These calculated values have been blurred a little, so none is exact

{"compound": "hexagonal gallium mononitride", "system": "Be interstitial defect complexed with an As dopant on a N site (Be_i–As_N)", "method": "approximate HSE06", "association energy for (As_N-Be_i)^{+2} from As_N^{0} + Be_i^{+2} (> 0 is attractive) [eV]": 0.17}
{"compound": "alpha-aluminum(III) oxide", "space_group": "#167", "system": "vacancy on the O sublattice complexed with a N dopant on an O site (V_O–N_O)", "method": "approximate HSE06", "association energy for (N_O-V_O)^{0} from N_O^{-1} + V_O^{+1} (> 0 is attractive) [eV]": 1.14}
{"compound": "hafnium(IV) oxide (HfO2)", "space_group": "#29", "system": "vacancy on the O sublattice complexed with a C dopant on an O site (V_O–C_O)", "method": "approximate HSE06", "association energy for neutral pair from neutral constituents (> 0 is attractive) [eV]": 2.72}
{"compound": "baddeleyite (zirconium(IV) oxide)", "system": "Ti dopant on a Zr site complexed with a Sc dopant on a Zr site (Ti_Zr–Sc_Zr)", "method": "approximate HSE06", "remark": "the host may rearrange around Sc_Zr–Ti_Zr(+1)", "association energy for (Sc_Zr-Ti_Zr)^{+1} from Sc_Zr^{0} + Ti_Zr^{+1} (> 0 is attractive) [eV]": -0.26}
{"compound": "diamond cubic elemental silicon", "system": "substitutional Sb dopant complexed with a substitutional S dopant (Sb_Si–S_Si)", "method": "approximate HSE06", "association energy for neutral pair from neutral constituents (> 0 is attractive) [eV]": 1.43}